Estimated by a model fitted to DFT

ML-r²SCAN+rVV10 predicts that Pm-3m YZn(110) on F-43m NdPdBi(110) (remark: this method failed a lab check: work of separation) has a work per unit area to separate the interface into two free surfaces of 2.1 J/m^2. ML-r²SCAN+rVV10 predicts that Pd5B2(100) grown on Mo2B(101) has a work per unit area to separate the interface into two free surfaces of 3.92 J/m^2. ML-r²SCAN+rVV10 predicts that P63/mmc MoS2(0001) on R-3c LaAlO3(10-14) has a work per unit area to separate the interface into two free surfaces of 0.39 J/m^2. ML-r²SCAN+rVV10 gives the Li-terminated LiAlO2(101)/Au(111) interface (remark: this method failed a lab check: a work of adhesion's change between two substrates) a reversible work per unit area to separate the interface into two free surfaces of 0.55 J/m^2. ML-r²SCAN+rVV10 predicts that Ba3P4(010) grown on UO3(100) has a work per unit area to separate the interface into two free surfaces of 1.2 J/m^2. ML-r²SCAN+rVV10 predicts that Fm-3m Pt(111) on P4/mmm Sr2Nb5O9(001) has a work per unit area to separate the interface into two free surfaces of 2.21 J/m^2. ML-r²SCAN+rVV10 predicts that Cu2GeTe3(121) grown on AlSb(110) (remark: this method failed a lab check: work of separation) has a work per unit area to separate the interface into two free surfaces of 0.76 J/m^2. ML-r²SCAN+rVV10 predicts that the NbSi2(0001)/Ca(111) interface (remark: this method has passed no lab check, and failed one on pairs that react) has a reversible work per unit area to separate the interface into two free surfaces of 2.29 J/m^2. ML-r²SCAN+rVV10 gives Nb3B2(100) grown on IrO2(100) a work per unit area to separate the interface into two free surfaces of 4.68 J/m^2. ML-r²SCAN+rVV10 gives ScAuSn(110) grown on CuAlSe2(110) a work per unit area to separate the interface into two free surfaces of 1.11 J/m^2. ML-r²SCAN+rVV10 predicts that W2C(010) grown on SrCaGe(001) (remark: this method failed a lab check: work of separation) has a work per unit area to separate the interface into two free surfaces of 2.17 J/m^2. ML-r²SCAN+rVV10 gives I4/mcm Co2B(211) on Fm-3m Pt(111) a work per unit area to separate the interface into two free surfaces of 4.78 J/m^2.